Surrogate-model predictions for materials that may not exist

Formula, Symmetry, Functional, Predicted band gap [eV]
C6H6Cl2CuN4, P-1, ML-r²SCAN+rVV10, 1.41